Rough figures, taken from calculations and perturbed at random

With approximate HSE06, we obtain for La in place of one Hf atom paired with N substituting for O in ferroelectric orthorhombic HfO2 (remark: La_Hf–N_O(+4) has rearranged away from the named sites; La_Hf–N_O(+4) may not be converged; the host may rearrange around N_O(+5); N_O(+5) may not be converged) a charge-conserving binding energy for La_Hf(-1) + N_O(+5) → La_Hf–N_O(+4) of 1.47 eV.

Calculations on Ca on Al's site next to Li on Al's site in wurtzite AlN with approximate HSE06 (remark: the host may rearrange around Ca_Al–Li_Al(+1)) yield a position of the +1/0 level above the VBM of 0.43 eV.

Calculations on a vacant Ga site beside C on the Ga site in wurtzite GaN with approximate HSE06 yield a defect-pair binding energy for C_Ga(+1) + v_Ga(-1) → C_Ga–v_Ga(0) of 1.86 eV.